Properties predicted by machine learning (not first-principles results)

According to ML-r²SCAN, orthorhombic (O₂)Zn₂F₅ (space group #65) has a bulk modulus of 73 GPa.

At the ML-r²SCAN level, monoclinic CuGe₂Sb₃ (space group #9) shows a shear modulus of 31 GPa.

At the ML-r2SCAN+U level, monoclinic LaYCrMoO₆ (space group #15) (remark: without LO-TO splitting) shows a top optical phonon of 702 cm-1.

At the ML-r2SCAN on a learned potential's paths level, N migration by the interstitial mechanism in Y2Ti2N3 (space group C2/m) (path: the easiest) shows a migration barrier of 1.3 eV.